| Crystal | Space group | Functional | Bulk modulus K [GPa] |
|---|---|---|---|
| MnCo₃B₄ (manganese cobalt boride) | P2₁/m, monoclinic | ML-r2SCAN meta-GGA | 270 |
| In₂Mo₆SN₉ | P2₁, monoclinic | ML-r2SCAN meta-GGA | 177 |
| GaBS3 | R-3c | ML-r2SCAN+rVV10 | 77 |
| Li₅Y₃Mg₂Ti₂Pd₈ | Pbam, orthorhombic | ML-r2SCAN meta-GGA | 80 |
| Cs₃Y₄SiI₁₁ | Fmm2, orthorhombic | ML-r2SCAN meta-GGA | 14 |
| Ba2Ag3RuSn4 | P-4m2 | ML-r2SCAN meta-GGA | 58 |
| Hf₅Si₃ (hafnium silicide) | Pnma, orthorhombic | ML-r2SCAN meta-GGA | 145 |
| AcLu3In4Te6S2 | R-3m | ML-r2SCAN meta-GGA | 36 |
| Ba₂LaNbO₆ (barium lanthanum niobium oxide) | P2₁/c, monoclinic | ML-r2SCAN meta-GGA | 126 |
| Ag₃SrTe (silver strontium telluride) | P2/m, monoclinic | ML-r2SCAN meta-GGA | 47 |
| Co5AsO8 | R-3m | ML-r2SCAN meta-GGA | 176 |
| Sr₄Te₃Ir₄WO₂₄ | P312, trigonal | ML-r2SCAN meta-GGA | 100 |